ML estimates for possibly hypothetical materials (not first-principles results).

Ge$_6$Hf$_{10}$Mo$_3$Nb$_3$Sb$_6$Zr$_2$ [P6$_3$mc, #186] | ML-DFT-r2SCAN | Poisson's coefficient ν: 0.27
LaScIn2Se4 [P2/m] | ML-r2SCAN+rVV10 | Poisson's coefficient ν: 0.26
Ba3PrSi5P9 [P4/ncc] | ML-DFT-r2SCAN | Poisson's coefficient ν: 0.25
BaO$_9$Si$_4$ [P4$_2$/mcm, #132] | ML-DFT-r2SCAN | Poisson's coefficient ν: 0.28